1. single-layer GaSe in contact with Pt3Sn (111): ML-r²SCAN+rVV10 work per unit area to rigidly separate the interface 0.61 J/m^2
2. cubic LuS (100) contact to tetragonal BiOF (001): ML-r²SCAN+rVV10 with HSE06 band edges (remark: this method failed a lab check) n-SBH 0.09 eV
3. trigonal Al10LiMn3Ru2Sc2 in P31m: ML-DFT (r2SCAN) ω_p 1.94 eV
4. NiMn(PO4)2 in P21/m: ML-r²SCAN+U and HSE06 high-frequency relative permittivity 4.02